# Values estimated by a neural network for known or invented materials (not simulated directly)

[ML-r²SCAN+U+rVV10] InVSbF6 (P3): estimated volume deformation potential of the minimum direct band gap = 0.62 eV
[ML-DFT (r2SCAN)] MgMnRe3C8 (P63mc): Poisson ratio (ν) = 0.232
[ML-r²SCAN+rVV10] NaSrP (P-62m): universal anisotropic index = 0.085
[ML-DFT (r2SCAN)] Y13Sc3Ag3SnIr (C2/m): ρ = 5.54 g/cm3
[ML-DFT (r2SCAN)] V7Ru5Pd4 (I4/m): imaginary dielectric function ε2 (interband only) at 1.25 eV = 50.2
[ML-DFT (r2SCAN)] CeMnAsO (P4/nmm): electron mass m* in the basal (ab) plane = 4.2 m_0
[ML-DFT (r2SCAN)] TiAu2Ga4 (C2/m): imaginary dielectric function ε2 (interband only) at 2 eV = 29.0
[ML-DFT (r2SCAN)] YIr2Al3 (P6/mmm): first (lowest) plasmon energy = 18.0 eV
[ML-DFT (r2SCAN)] CaYZn2Ga8Ir (Amm2): largest on-site spin moment (sphere-integrated) = 0.31 Bohr magnetons
[ML-r²SCAN+SOC] Te15H18Br2Sb (C2): CB spin splitting = 21.8 meV
[ML-r²SCAN shifted to the HSE06 gap] SrGdCuO2(BO3) (P4bm): refractive index for 589 nm light polarised parallel to the c-axis = 1.89
[ML-DFT (r2SCAN)] scheelite-type lithium scandium tetrafluoride, temp. 300 K: median phonon lifetime (heat-carrying modes) = 3.02 ps